Machine-learning estimates, not calculations

{"formula": "LaAlO3", "sg": "R-3c", "case": "interstitially diffusing Co in the +1 charge state, rhombohedral", "xc": "ML-estimated r2SCAN", "migration barrier [eV]": 1.93}
{"formula": "InP", "case": "Ni atom at an interstitial site, q = +1, zinc-blende", "xc": "estimated HSE06", "migration barrier [eV]": 0.6}
{"formula": "SiC", "sg": "F-43m", "case": "vacancy-mediated In diffusion, 3C, on C's site, paired with a vacancy of C, charge -2", "xc": "ML-estimated r2SCAN", "rate-limiting migration barrier [eV]": 5.16}
{"formula": "AlN", "sg": "P63mc", "case": "P atom at an interstitial site carrying total charge +5, wurtzite", "xc": "estimated HSE06", "long-range migration barrier [eV]": 3.16}